{"compound": "triclinic NaTiO5P", "space_group": "P-1", "method": "ML-DFT (r2SCAN)", "conduction-band effective mass [m_e]": 5}
{"compound": "stack of two Ta3Br8 monolayers", "method": "ML-r2SCAN+rVV10", "remark": "this method failed a lab check", "work of adhesion [J m⁻²]": 0.24}
{"compound": "BaSi(PO4)2", "space_group": "C2/m", "system": "(100) surface, from the bulk band edges", "method": "ML-hybrid DFT (HSE06)", "E_vac − E_VBM [eV]": 10.4}
{"compound": "SiGe/amorphous Ga2O3 interface", "method": "ML-r2SCAN with hybrid band edges, after melting in r2SCAN", "remark": "this method failed a lab check", "conduction-edge offset (barrier for electrons) [eV]": -0.3}
{"compound": "monoclinic Cu4In2NbSm", "space_group": "P21/c", "method": "ML-DFT (r2SCAN)", "remark": "4f levels left out", "predicted energy gap [eV]": 0.0}
{"compound": "MoS2", "space_group": "R3m", "system": "Re on Mo's site", "method": "ML-hybrid DFT (HSE06)", "remark": "further charges may be stable", "charge-state transition level (1-/0) referenced to the VBM [eV]": 1.4}
{"compound": "LaCu2 on AlGaAs2(001)", "method": "ML-DFT (r2SCAN)", "interfacial energy γ [J m⁻²]": -1.1}
{"compound": "Be7SiB14O30", "space_group": "P-31m", "method": "ML-DFT (r2SCAN)", "static dielectric constant": 6.4}
{"compound": "tetragonal MnCu3Se4(102)", "space_group": "I-42m", "method": "ML-DFT (r2SCAN)", "surface formation energy [J m⁻²]": 0.4}
{"compound": "ZnGa4Sb4Te", "space_group": "R3m", "system": "Te vacancy", "method": "ML-hybrid DFT (HSE06)", "remark": "further charges may be stable", "charge-state transition level (1-/0) referenced to the VBM [eV]": 0.6}
{"compound": "tetragonal CrGdSrO4", "space_group": "I4mm", "method": "ML-r2SCAN+U and HSE06", "ε∞": 4.3}
{"compound": "amorphous Hf73Si15Fe12 oxide", "method": "ML-r2SCAN with HSE06's shift", "remark": "a learned potential made the glass; this method failed a lab check", "predicted Tauc-plot optical bandgap [eV]": 4.7}
{"compound": "a-S32Sb8Te60", "method": "ML-r2SCAN+rVV10", "remark": "a learned potential made the glass", "energy of formation from the elements [eV atom⁻¹]": 0.1}
{"compound": "amorphous Al86Co9Si5 oxide", "method": "ML-r2SCAN+rVV10", "remark": "a learned potential made the glass", "modulus of elasticity [GPa]": 155}
{"compound": "tetragonal Ga4ZnMn2MgO12", "space_group": "P-4n2", "method": "ML-hybrid DFT (HSE06)", "ε∞": 4.5}
{"compound": "1L-MoSSe (S side down) contacted by Ni(111)", "method": "ML-r2SCAN+rVV10", "Wad (unrelaxed) [J m⁻²]": 1.5}